Machine-learning estimates, not calculations

1. WC-type MoP(10-10) deposited on trigonal TiSe2(0001): surrogate r²SCAN+rVV10 work of interfacial separation 0.51 J/m^2
2. orthorhombic Rb2S3(110) deposited on monoclinic PbTi3O7(001): surrogate r²SCAN+rVV10 work of interfacial separation 0.71 J/m^2
3. rhombohedral CuRhO2(01-12) deposited on tetragonal HgCdTe2(100) [zincblende (110)]: surrogate r²SCAN+rVV10 work of interfacial separation 0.84 J/m^2
4. Hf(0001) on graphite-type C(0001): surrogate r²SCAN+rVV10 (remark: this method failed its lab check) work of separation (WoS) 1.07 J/m^2
5. Tl(0001) on V-ended V3Si(001) (A15 structure): surrogate r²SCAN+rVV10 (remark: this method has passed no lab check, and failed one on pairs that react) work of separation (WoS) 1.84 J/m^2
6. orthorhombic InOF(100) deposited on cubic AlP(110): surrogate r²SCAN+rVV10 work of interfacial separation 1.87 J/m^2
7. Hf(0001) on Y2Si2O7(110) (thortveitite structure): surrogate r²SCAN+rVV10 (remark: this method failed a lab check: a work of adhesion's change between two substrates) work of separation (WoS) 1.62 J/m^2
8. orthorhombic Ru4Si3(001) deposited on D022 NbGa3(112): surrogate r²SCAN+rVV10 work of interfacial separation 3.31 J/m^2
9. rhombohedral HgIn(01-12) deposited on β-W(110): surrogate r²SCAN+rVV10 work of interfacial separation 2.86 J/m^2
10. P-6m2 LiPd(0001) on Aea2 Si2CN4(100): surrogate r²SCAN+rVV10 (remark: this method failed a lab check: work of separation) work of interfacial separation 1.87 J/m^2
11. Fm-3m Pd(100) on I-42m Cu2CdGeSe4(001): surrogate r²SCAN+rVV10 (remark: this method failed a lab check: work of separation) work of interfacial separation 1.74 J/m^2
12. tetragonal HfH2(101) deposited on fcc Pt(100): surrogate r²SCAN+rVV10 work of interfacial separation 4.87 J/m^2